Output of a DFT surrogate for possibly hypothetical materials (not first-principles results).

crystal, symmetry, theory, result
ZnSSe (Se fraction 0.125)/ZnSSe (Se fraction 0.75) heterojunction on a (001) Al0.75Ga0.25P substrate, -, ML-HSE06+SOC, estimated bandgap of the second layer 2.48 eV
F2MgCu4Ga3, P-4m2, ML-DFT-r2SCAN, product of bulk resistivity and mean free path (ρ0λ) along the optimal axis 9.7 ×10⁻¹⁶ Ω m²
Zr2Pd2Cu2InAl, P-4m2, ML-DFT-r2SCAN, electronic DOS at the Fermi energy 0.369 per eV per atom
Sr2MnZrS5, Cmc2_1, ML-DFT-r2SCAN, maximum shear piezoelectric coefficient d 20.0 pC/N